Rough figures, taken from calculations and perturbed at random.

The approximate r²SCAN+rVV10 with HSE06 band edges prediction for the hole barrier from the lower sheet into the upper of a GaGeTe/PtSeS van der Waals heterostructure (remark: this method failed a lab check: barrier for holes) is -1.5 eV.
Within approximate DFT-HSE06, the binding energy (positive if they attract) (between neutral defects) for the Ga_{Zn}-Na_{Zn} complex in zinc monoxide (ZnO) (remark: a level of Na_Zn may be missing) comes to about 3.1 eV.
Density functional theory with approximate DFT-r2SCAN puts the free energy of segregation to grain boundaries for N dissolved in Mo at 750 K at about -2.09 eV.
For sample 4 of the interface between amorphous Ti0.62(Si,Ge)0.38 and the underlying Si0.5Ge0.5 with Al-for-Ge substitution in the film (site 6, adjacent to 7 Ti and 2 Si), the shift of the electron barrier expected from approximate HSE06 (VASP, unrelaxed) is 0.0 eV.
Within approximate DFT-HSE06, the binding energy (positive if they attract) (between neutral defects) for the Nb_{Hf}-Sc_{Hf} complex in monoclinic hafnium(IV) oxide comes to about 3.60 eV.
Using approximate DFT-r2SCAN, we find that the energy relative to the main interface site (in place of Si, in the third atomic layer of Si) for the Ge/Si(111) heterojunction with S on an interfacial Ge or Si site (at a coverage of 1.95 × 10¹⁴ atoms cm⁻²) is 0.05 eV.
Question: For the La_{Hf}-Mg_{Hf} complex in o-hafnium(IV) oxide (#29) (remark: the host may rearrange around La_Hf–Mg_Hf(+2); the host may rearrange around La_Hf–Mg_Hf(+1)), what is the transition level above valence band (+2/+1) in approximate DFT-r2SCAN? Answer: 0.1 eV.
